Values estimated by a neural network for materials that may not exist (not calculations):

According to ML-r²SCAN, MgO-Bi₂O₃ glass (molar ratio 87:13) (remark: a learned potential made the glass) has a static k value of 14.3. At the ML-r²SCAN level, Ta₂O₅-BaO glass (molar ratio 46:54) (remark: a learned potential made the glass) shows a static k value of 14.8. According to ML-r²SCAN, B₀.₇₁La₀.₂₆Si₀.₀₃O₀.₆₁N₀.₆₁ glass (remark: a learned potential made the glass) has a static k value of 11.5. At the ML-r²SCAN level, P₂O₅-HfO₂-MgO glass (molar ratio 51.5:39.4:9.1) (remark: a learned potential made the glass) shows a static k value of 6.56. At the ML-r²SCAN level, amorphous Ge49S40Se11 (remark: a learned potential made the glass) shows a static k value of 17.6. At the ML-r²SCAN level, In₂O₃-SnO₂-Ga₂O₃ glass (45.9 mol% In₂O₃ and 4.5 mol% Ga₂O₃, balance SnO₂) (remark: a learned potential made the glass) shows a static k value of 15.5. According to ML-r²SCAN, Hf₀.₇₆Zr₀.₁₃Ta₀.₁₁O₁.₃₉N₀.₄₄ glass (remark: a learned potential made the glass) has a static k value of 23.1. According to ML-r²SCAN, amorphous Sn66In31Al3 oxide (remark: a learned potential made the glass) has a static k value of 15.0. According to ML-r²SCAN, SiO₂-Y₂O₃-CaO glass (molar ratio 59:28.2:12.8) (remark: a learned potential made the glass) has a static k value of 10.9. According to ML-r²SCAN, amorphous Pb50Ba18Y17Al15 oxide (remark: a learned potential made the glass) has a static k value of 16.1. At the ML-r²SCAN level, HfO₂-Al₂O₃-SiO₂ glass (molar ratio 77.8:8.1:14.1) (remark: a learned potential made the glass) shows a static k value of 15.1. At the ML-r²SCAN level, amorphous Mo66K17Ti17 oxide (remark: a learned potential made the glass) shows a static k value of 13.1.